Predictions of a model fitted to DFT for materials that may not exist:

We ran ML-DD-RSH-CAM on N vacancy in MgAl2SiN4 in I-42m (remark: further charges may be stable) and found that its E(0/-) - E_VBM is 5.1 eV. We ran ML-r2SCAN meta-GGA on a neutral vacant Zn site in BaZnSe₂O₇ in Ama2 (μ_Zn at the Zn-rich limit) and found that its E_f is 6.7 eV. We ran ML-r2SCAN meta-GGA on an ErPt₂/AlGaSb₂ (001) stack and found that its interfacial energy per unit area (γ_int) is 0.3 J/m2. When TlSb2Br7 in P-1 is calculated with ML-r²SCAN+rVV10, the ΔHf is -0.7 eV per atom. When the interface between Pb (111) and scheelite-structured BaWO₄ (101) is calculated with ML-r²SCAN+rVV10 with HSE06 band edges, the Ec − EF at the interface is 2.7 eV. We ran ML-r2SCAN meta-GGA on TaMn₄Te₂ (2 1 1) in P4₂/mnm and found that its specific surface energy is 0.5 J/m2. When the interface between crystalline Cr₃Ir and a-Al₂O₃, with 7 interfacial O atoms per nm² is calculated with ML-r2SCAN meta-GGA (remark: a learned potential made the glass), the unrelaxed W_sep is 1.6 J/m2. When Sn₅Bi₄Te in I4/m is calculated with ML-GGA-PBEsol, the bulk modulus K is 52 GPa. We ran ML-r²SCAN+rVV10 on Nb₂Mo₂O₁₁ in C2/m and found that its estimated bandgap is 2.0 eV. We ran ML-HSE06 hybrid DFT on RbSm₂AgS₄ in Cmcm and found that its electronic contribution to the dielectric constant is 5.3. We ran ML-r²SCAN+rVV10 on ordered Ge₀.₂₅Si₀.₇₅C (10-10) in P6₃mc and found that its VBM depth below vacuum is 5.4 eV. We ran ML-r²SCAN+rVV10 with HSE06 band edges on F-43m LiAlSi(100) on P-4m2 HgCdTe2(001) [zincblende (100)] and found that its VBO (LiAlSi − HgCdTe₂) is 0.7 eV. We ran ML-r²SCAN with HSE06's shift on a-Si₀.₄₂Al₀.₃₅Zr₀.₁₉P₀.₀₄O₁.₈₄₅ (remark: a learned potential made the glass; this method failed a lab check) and found that its estimated optical band gap Eg from the Tauc plot is 5.7 eV. We ran ML-r2SCAN meta-GGA on Hf8Nb5Bi3B13 in P4/mmm and found that its bulk modulus K is 114 GPa. When a ScPd/CdSe (10-10) stack is calculated with ML-r²SCAN with HSE06 band edges (remark: this method failed a lab check), the Ec − EF at the interface is -0.3 eV. When Cu migration by the interstitial mechanism in CaSiCuTe2S in Cmcm (charge: 1, path: the easiest) is calculated with ML-r²SCAN on a learned potential's paths, the migration energy is 0.2 eV. We ran ML-r2SCAN meta-GGA on Y10In3Fe3CoAg9 in P1 and found that its shear modulus of elasticity is 28 GPa. When Ta₂O₅ (111) on a ScNbO₄ (010) substrate is calculated with ML-r²SCAN+rVV10 with HSE06 band edges, the VBO (Ta₂O₅ − ScNbO₄) is 0.4 eV. We ran ML-r²SCAN+rVV10 on a-Hf₀.₁₂Sb₀.₀₄Te₀.₆₂S₀.₂₂ (remark: a learned potential made the glass) and found that its ρ is 5.5 g/cm^3. When Ag₆SeSCl₂ (1 -1 3) in P1 is calculated with ML-r²SCAN+rVV10, the specific surface energy is 0.4 J/m2. When HfMg₃Ti₁₂N₁₆ in Pm-3m is calculated with ML-r2SCAN meta-GGA (remark: without LO-TO splitting), the highest-frequency Γ mode without LO–TO splitting is 655 cm^-1. We ran ML-r²SCAN+rVV10 on the interface between Cu₃Au (111) and MoN-terminated δ-MoN-structured MoN (11−20) (remark: this method failed a lab check) and found that its interfacial cleavage energy is 2.7 J/m2. When a Rh (100)/Cu (110) junction, coincidence cell 4 is calculated with ML-r²SCAN+rVV10 (remark: this method failed a lab check), the work of separation (WoS) is 4.1 J/m2. When Nd₉Mo₄Rh in P2/m is calculated with ML-r2SCAN meta-GGA (remark: 4f levels left out), the estimated bandgap is 0.0 eV.